ML estimates for real and hypothetical materials:

ML-r²SCAN with HSE06's shift predicts that B-Y-O glass (cation ratio B:Y = 72:28) (remark: a learned potential made the glass; this method failed a lab check) has an estimated band gap energy by the Tauc method of 6.7 eV. ML-DD-RSH-CAM predicts that O on P's site in CaP2 (P21/c) (remark: further charges may be stable) has a (+1/0) thermodynamic transition level above the valence band edge of 0.5 eV. ML-HSE06 predicts that N on O's site in Al2Mo3O12 (Pbcn) (remark: further charges may be stable) has a (0/-1) thermodynamic transition level above the valence band edge of 2.4 eV. ML-r²SCAN+rVV10 predicts that the Ir(110)/InP(111)B interface (remark: this method failed a lab check) has an ideal work of separation (W_sep) of 3.9 J/m². ML-r²SCAN+rVV10 gives the PbS(100)/RbAu(110) interface (remark: this method failed a lab check) an ideal work of separation (W_sep) of 0.6 J/m². ML-r2SCAN gives a (2 0 -1) slab of Tl3AgH (C2) a work function φ of 3.7 eV. ML-r²SCAN+U predicts that a (1 -1 0) slab of Fe3Pa(BO3)4 (P1) has a surface energy σ of 0.8 J/m². ML-r2SCAN predicts that a (11-20) slab of Sr3Mn4SiAs2P4 (P3) has a surface energy σ of 0.9 J/m². ML-r²SCAN+rVV10 gives Tl3PmTe3 (Amm2) a shear modulus G of 14 GPa. ML-r²SCAN+rVV10 gives BiPAlON glass (15.7 at.% Bi, 13.7 at.% P, 9.8 at.% Al, 37.7 at.% O and 23.1 at.% N) (remark: a learned potential made the glass) a material density of 5.6 g cm⁻³. ML-r²SCAN+rVV10 predicts that Sr6Ag3Ge2Bi5Se5 (P-3m1) has a shear modulus G of 24 GPa. ML-r2SCAN gives Ta3Al on amorphous HfSiO4 (remark: a learned potential made the glass) a work of adhesion Wad for rigid separation of 1.6 J/m². ML-r²SCAN+rVV10 with HSE06 band edges gives monolayer WSSe (S side down)/TiS2 (remark: this method failed a lab check) an n-type SBH of 1.7 eV. ML-r²SCAN+rVV10 gives TiN(001) on V-ended SrVO3(001) (cubic perovskite structure) (remark: this method failed a lab check) a separation work of 2.1 J/m². ML-r2SCAN gives BiGd(BO3)2 (R-3) an effective mass (holes) of 1.9 mₑ. ML-r2SCAN gives HfSiO4 with a Ga3Zr metal gate, with 4.5 interfacial O atoms per nm² (remark: a learned potential made the glass; this method failed a lab check) an effective work function of 4.5 eV. ML-r²SCAN+rVV10 with HSE06 band edges gives β-NaFeO2-structured MgSiN2(100) covered by Au(111) an n-type SBH of 3.7 eV. ML-r2SCAN gives a (1 0 0) slab of orthorhombic lithium gallium disulfide a surface energy σ of 0.6 J/m². ML-r2SCAN gives Zr8Mn2Be7CuIr2 (C2/m) a bulk modulus B of 124 GPa. ML-r²SCAN+rVV10 gives Fd-3m NdPt2(110) on Fm-3m Cu(100) (remark: this method failed a lab check) an ideal work of separation (W_sep) of 3.0 J/m². ML-r²SCAN+rVV10 predicts that P-3m1 SrMg2As2(0001) on P6/mmm LaGa2(0001) (remark: this method failed a lab check) has an ideal work of separation (W_sep) of 1.6 J/m². ML-r²SCAN+rVV10 gives TeHfSiON glass (17.2 at.% Te, 16.1 at.% Hf, 5 at.% Si, 32.1 at.% O and 29.6 at.% N) (remark: a learned potential made the glass) a material density of 7.0 g cm⁻³. ML-r²SCAN+U+rVV10 predicts that C10H16NaO10 (Pnma) has a bulk modulus B of 22 GPa. ML-r²SCAN, quasi-harmonic to first order predicts that Th2In3BPt4C2 (P-1) has an αV/3 at room temperature (r2SCAN) of 10 ×10⁻⁶ K⁻¹.